# Approximate values from a learned model for known or invented materials

ML-r2SCAN predicts that LiCd$_2$F$_5$ (lithium cadmium fluoride) [Cmcm, no. 63] has a mean electron mass of 0.5 m_e.

ML-r2SCAN+U gives NaCoInF$_6$ (sodium cobalt indium fluoride) [P$\bar{3}$1c, no. 163] a mean electron mass of 0.6 m_e.

ML-r2SCAN gives Be$_2$GaBiB$_6$O$_{14}$ [I4$_1$/amd, no. 141] a mean electron mass of 2.1 m_e.

ML-r2SCAN+rVV10 gives Al4SnS7 [Pmn21] a mean electron mass of 0.9 m_e.

ML-r2SCAN+U gives Si$_2$VO$_6$ [C2/c, no. 15] a mean electron mass of 10 m_e.

ML-r2SCAN gives Ca$_2$RhTaO$_6$ (calcium rhodium tantalum oxide) [Fm$\bar{3}$m, no. 225] a mean electron mass of 0.5 m_e.

ML-r2SCAN predicts that Rb$_2$GeTe$_3$O$_{12}$ [R$\bar{3}$m, no. 166] has a mean electron mass of 0.3 m_e.

ML-r2SCAN+rVV10 predicts that YInBr$_6$ (yttrium indium bromide) [C2, no. 5] has a mean electron mass of 1.0 m_e.

ML-r2SCAN+rVV10 predicts that RbCeAuSe3 [Cmcm] has a mean electron mass of 34 m_e.

ML-r2SCAN+U+rVV10 predicts that Li14CeMn8Br35Cl6 [Cc] has a mean electron mass of 6 m_e.

ML-r2SCAN+rVV10 predicts that C$_5$H$_4$Ta$_2$O$_3$Cr$_2$ [P$\bar{1}$, no. 2] has a mean electron mass of 5 m_e.

ML-r2SCAN, without spin-orbit coupling, over all directions gives LuLaO$_3$ (lutetium lanthanum oxide) [P6$_3$cm, no. 185] a mean electron mass of 0.7 m_e.